Estimates, from a fitted model

Table. ML-estimated formation enthalpy [eV/at.].
N3Sr2: -0.61
Hg3Nd6O12SSe3: -2.51
As3Ho5: -1.35
BrH4O4Sb: -1.09
CaHfNb2: 0.06
GaHoO3 (Pnma): -3.13
Sr2RhF7: -3.26
Br4NaY: -2.05
strontium orthogermanate (Sr2GeO4): -2.86
InO6SSc: -2.33
Cl6Cs2KY: -2.51
AgS2Y: -1.57
Ge3Ga2Te6: -0.29
K3Se (P63/mmc): -0.96
Te0.69Bi2Se2.31: -0.26
Fe2InV: -0.05